# ML estimates for known or invented materials

Task: estimate the ML-r2SCAN+rVV10 result for Ba3TeSe2 (P-3m1).
Answer: shear modulus G 22 GPa

Q: What does ML-r2SCAN give for Li₃FeGe₂O₇ (No. 4)?
A: The shear modulus G is 34 GPa.

Q: What does ML-r2SCAN give for Yb₂RhPt₃Si₄ (No. 115)?
A: The shear modulus G is 57 GPa.

Q: What does ML-r2SCAN give for NbVCAs (No. 186)?
A: The shear modulus G is 130 GPa.

Task: estimate the ML-r2SCAN result for TaCu6Al3 (P21/m).
Answer: shear modulus G 63 GPa

Task: estimate the ML-r2SCAN result for TiNbZnAl (No. 47).
Answer: shear modulus G 69 GPa

Q: What does ML-r2SCAN give for Mg₅PaN₅ (No. 12)?
A: The shear modulus G is 76 GPa.

Task: estimate the ML-r2SCAN+U result for W₂O₂(AsO₄)(As₂O₇) (No. 2).
Answer: shear modulus G 34 GPa

Task: estimate the ML-r2SCAN+rVV10 result for Ba₄Ca₂SnBi₄Sb₂ (No. 129).
Answer: shear modulus G 17 GPa

Task: estimate the ML-r2SCAN result for Sc5GeS4 (Immm).
Answer: shear modulus G 63 GPa

Task: estimate the ML-r2SCAN result for Mg₂Zn₃Si (No. 194).
Answer: shear modulus G 39 GPa

Task: estimate the ML-r2SCAN result for Sc₂VPt₉ (No. 123).
Answer: shear modulus G 105 GPa